* K3H2Br [P-3m1]: ML-HSE06 estimated energy band gap 4.52 eV
* KLiHgTe2 [I-4m2]: ML-HSE06 estimated energy band gap 1.30 eV
* Ag2ScAlHf2S8 [P222_1]: ML-HSE06 estimated energy band gap 1.96 eV
* Mg2ZnTe3 [Cmc2_1]: ML-DD-r2SCANH with spin-orbit coupling estimated energy band gap 3.34 eV
* Ga3W [I4/mmm]: ML-HSE06 estimated energy band gap 0.00 eV
* Mg8Zn17Hg14Te35S4 [I-4m2]: ML-HSE06+D3 estimated energy band gap 1.35 eV
* K2TiTe3 [Cmc2_1]: ML-HSE06 with spin-orbit coupling estimated energy band gap 1.23 eV
* C22H32MgN12O10 [P-1]: ML-HSE06 estimated energy band gap 4.16 eV
* Cd2TeS [Pmc2_1]: ML-G0W0 with spin-orbit coupling estimated energy band gap 1.59 eV
* Ba4OF6 [P63mc]: ML-HSE06 estimated energy band gap 5.38 eV
* SrScGaGeO6 [P2_1/c]: ML-GW (G₀W₀@r2SCAN) estimated energy band gap 6.27 eV
* Cs2TlRhF6 [Aem2]: ML-HSE06 estimated energy band gap 4.10 eV
* CaMg8Cd8Zn15Se32 [P-4]: ML-HSEsol estimated energy band gap 2.36 eV
* KTi3NbO9 [Pmn2_1]: ML-G0W0 with spin-orbit coupling estimated energy band gap 4.48 eV
* Li2SnSrS4 [I-42m]: ML-G0W0 with spin-orbit coupling estimated energy band gap 4.16 eV
* C7H7NaF3TlO [Pca2_1]: ML-HSE06 estimated energy band gap 4.88 eV
* Ho6N3H2 [C2/m]: ML-HSE06 (remark: 4f levels left out) estimated energy band gap 0.00 eV
* Ge2ZnO2Cl2 [C2/m]: ML-HSEsol estimated energy band gap 3.64 eV
* Ag3NbO4 [P4122]: ML-HSEsol estimated energy band gap 2.27 eV
* CaSrMgAs2 [Cmc2_1]: ML-evGW0 estimated energy band gap 2.23 eV
* CsMn4Cl9 [Ccce]: ML-HSE06 estimated energy band gap 5.04 eV
* AlSnTaO6 [P-31c]: ML-HSE06 estimated energy band gap 4.58 eV
* NaBSe2 [C2/m]: ML-HSE06 estimated energy band gap 2.66 eV
* K2Pd(NO2)3Cl3 [P2_1/m]: ML-HSE06 estimated energy band gap 3.23 eV